ML-DFT-r2SCAN predicts that a (110)-oriented semi-Heusler MnCuSb surface has an E$_{vac}$ − E$_{F}$ of 4.35 eV. ML-DFT-r2SCAN gives the (0001) surface of ScFe2Ge (P63/mmc) an E$_{vac}$ − E$_{F}$ of 3.02 eV. ML-DFT-r2SCAN predicts that a (001)-oriented TiPt$_{3}$Si$_{4}$ surface (Pnma) has an E$_{vac}$ − E$_{F}$ of 4.76 eV. ML-DFT-r2SCAN predicts that a (112)-oriented Ta$_{2}$ZnCa surface (I4/mmm) has an E$_{vac}$ − E$_{F}$ of 3.41 eV. ML-r2SCAN+rVV10 predicts that a (11-20)-oriented Zn$_{2}$SiTe$_{4}$ surface (P-3m1) has an E$_{vac}$ − E$_{F}$ of 5.06 eV. ML-DFT-r2SCAN gives a (001)-oriented ScIr$_{2}$Ga surface (P4/mmm) an E$_{vac}$ − E$_{F}$ of 3.40 eV. ML-DFT-r2SCAN gives a (113)-oriented Er$_{2}$Mo$_{3}$Cu$_{15}$ surface (P4/mmm) an E$_{vac}$ − E$_{F}$ of 4.17 eV. ML-DFT-r2SCAN gives the (121) surface of SrRuO3 (Pnma) an E$_{vac}$ − E$_{F}$ of 4.48 eV.